Compound	Space group	Method	Remark	Highest-frequency Γ mode without LO–TO splitting [cm⁻¹]
Co4 Li1 P12	Im3̄, No. 204	ML-r²SCAN+rVV10	without LO-TO splitting	443